Estimates for ideal, clean interfaces

ML-r2SCAN+rVV10 run on cubic Fe(111) covered by monoclinic TaSb2(20-1) finished: separation work = 2.34 J/m²
ML-r2SCAN+rVV10 run on tetragonal TiAl3(112) covered by orthorhombic ZrSi(010) finished: separation work = 3.23 J/m²
ML-r2SCAN+rVV10 run on tetragonal YPO4(110) covered by cubic PrB6(111) (remark: this method failed a lab check: work of separation) finished: separation work = 0.98 J/m²
ML-r2SCAN+rVV10 run on orthorhombic NiSi(111) covered by TaN(10-10) (P-6m2) finished: separation work = 2.2 J/m²
ML-r2SCAN+rVV10 run on WC-type MoP(0001) covered by cubic YPd3(100) finished: separation work = 4.21 J/m²
ML-r2SCAN+rVV10 run on Ni(001) in contact with PbF2(110) (remark: this method failed a lab check: a work of adhesion's change between two substrates) finished: ideal work of separation (W_sep) = 0.9 J/m²
ML-r2SCAN+rVV10 run on rhombohedral MgPdF6(01-12) covered by trigonal Ti6O(10-10) (remark: this method failed a lab check: work of separation) finished: separation work = 9.6 J/m²
ML-r2SCAN+rVV10 run on cubic MgPd(110) covered by hexagonal Hf(0001) finished: separation work = 3.2 J/m²